ML estimates for possibly hypothetical materials:

| Formula | Space group | Case | Functional | Remark | Result |
|---|---|---|---|---|---|
| Na2GaBO4 | I-4 | (001) surface, from the bulk band edges | ML-r2SCAN+U | - | ionization potential 5.6 eV |
| Mg3Sn2Ca2Cs2Si4S16 | I-42d, no. 122 | temperature: 300 | ML-r²SCAN | - | mean lattice thermal conductivity with one isotope of each element at 300 K by the Boltzmann equation in r2SCAN 0.5 W/(m K) |
| glassy 51.8Ta2O5–23.7La2O3–24.6SiO2 (mol%) | - | - | ML-r2SCAN with HSE06's shift | a learned potential made the glass; this method failed a lab check | predicted Tauc gap 5.0 eV |
| glassy 47.7Al2O3–35.8La2O3–16.5SiO2 (mol%) | - | - | an ML model of a learned potential | - | density 4.4 g/cm³ |
| Ir(111) on cubic perovskite-structured KTaO3(110) | - | - | ML-r2SCAN+rVV10 with HSE06 band edges | - | electron barrier 0.1 eV |
| Mg2Ca2GeSi | P4mm, no. 99 | interstitial H (H_{i}) | ML-HSE | further charges may be stable | transition level above valence band (0/-1) 0.2 eV |
| CsMg3Ta4O12 | Im-3m | - | ML-r²SCAN | - | formation energy -2.9 eV/atom |
| glassy 73.4TiO2–26.6La2O3 (mol%) | - | - | ML-r2SCAN+rVV10 | a learned potential made the glass | Young's modulus 99 GPa |